Task: estimate the ML-HSE result for SrNi2PdAuF11 (P-31m, No. 162).
Answer: predicted energy band gap 2.13 eV

Q: What does ML-r²SCAN give for a-Al2O3 with a ZrAu metal gate (remark: a learned potential made the glass)?
A: The unrelaxed W_sep is 2.19 J/m^2.